Machine-learning estimates, not calculations

gallium nitride (GaN), Y_Ga–Re_Ga pair
functional: estimated HSE06
remark: shallow levels aren't counted
transition level above valence band (0/-1): 3.03 eV

4H-SiC in P6₃mc, Coᵢ–C_Si pair
functional: ML-estimated HSE06
remark: shallow levels aren't counted
transition level above valence band (+1/0): 2.07 eV

wurtzite AlN in P63mc, Ca on Al's site next to Te on N's site
functional: ML-HSE06
remark: shallow levels aren't counted
transition level above valence band (+1/0): 1.57 eV

α-quartz SiO₂ in P3₂21, Fᵢ–S_O pair
functional: ML-predicted HSE06
remark: shallow levels aren't counted
transition level above valence band (+3/+2): 0.12 eV

diamond cubic Si in Fd-3m, interstitial F next to interstitial Mn
functional: ML-predicted HSE06
remark: shallow levels aren't counted
transition level above valence band (+1/0): 0.61 eV

rutile TiO2 in P42/mnm, interstitial Cl next to interstitial N
functional: surrogate HSE06
remark: shallow levels aren't counted
transition level above valence band (+2/+1): 1.84 eV

monoclinic ZrO2 in P21/c, Fe on Zr's site next to Na on Zr's site
functional: ML-predicted HSE06
remark: shallow levels aren't counted
transition level above valence band (-1/-2): 1.42 eV

monoclinic HfO₂ in P2₁/c, Oᵢ–Al_Hf pair
functional: estimated HSE06
remark: shallow levels aren't counted
transition level above valence band (+1/0): 1.38 eV

magnesium oxide (MgO), Hᵢ–Feᵢ pair
functional: ML-HSE06
remark: shallow levels aren't counted
transition level above valence band (+4/+3): 0.81 eV

hafnium zirconium oxide (HfZrO₄) in Pc, Ge_Zr–Ga_Hf pair, long-range-ordered alloy
functional: ML-predicted HSE06
remark: shallow levels aren't counted
transition level above valence band (-3/-5): 5.55 eV

Si₂N₂O in Cmc2₁, Ta_Si–N_O pair
functional: ML-predicted HSE06
remark: shallow levels aren't counted
transition level above valence band (+1/0): 0.84 eV

cubic Y2O3 in Ia-3, Cu on Y's site next to interstitial F
functional: surrogate HSE06
remark: shallow levels aren't counted
transition level above valence band (-1/-2): 2.39 eV

bromellite (BeO), Fᵢ–As_O pair
functional: ML-predicted HSE06
remark: shallow levels aren't counted
transition level above valence band (-1/-2): 4.79 eV

alpha-Al₂O₃, Mnᵢ–Beᵢ pair
functional: surrogate HSE06
remark: shallow levels aren't counted
transition level above valence band (0/-1): 7.36 eV

beta-Ga2O3 in C2/m, Be on Ga's site next to Si on O's site
functional: ML-HSE06
remark: shallow levels aren't counted
transition level above valence band (+3/+1): 2.75 eV

hafnon (HfSiO₄), Clᵢ–Ti_Hf pair
functional: ML-predicted HSE06
remark: shallow levels aren't counted
transition level above valence band (0/-1): 3.7 eV

indium phosphide (InP), V_In–I_P pair
functional: ML-predicted HSE06
remark: shallow levels aren't counted
transition level above valence band (+1/0): 0.19 eV

bixbyite In2O3 in Ia-3, Ca on In's site next to N on O's site
functional: ML-predicted HSE06
remark: shallow levels aren't counted
transition level above valence band (+2/+1): 1.76 eV

gallium arsenide (GaAs), Liᵢ–Sn_Ga pair
functional: surrogate HSE06
remark: shallow levels aren't counted
transition level above valence band (+2/0): 1.21 eV

gallium phosphide (GaP), Mg_Ga–Fe_Ga pair
functional: ML-estimated HSE06
remark: shallow levels aren't counted
transition level above valence band (-1/-2): 1.24 eV

fluorite CeO₂, Cuᵢ–Si_O pair
functional: estimated HSE06
remark: shallow levels aren't counted
transition level above valence band (+1/0): 2.48 eV

β-Si₃N₄, Sc_Si–Nb_Si pair
functional: surrogate HSE06
remark: shallow levels aren't counted
transition level above valence band (-1/-2): 4.71 eV

diamond-cubic Ge in Fd-3m, Zn on Ge's site next to interstitial O
functional: ML-predicted HSE06
remark: shallow levels aren't counted
transition level above valence band (0/-1): 0.08 eV

zinc-blende AlAs in F-43m, Si on Al's site next to interstitial Cu
functional: ML-HSE06
remark: shallow levels aren't counted
transition level above valence band (+2/0): 1.4 eV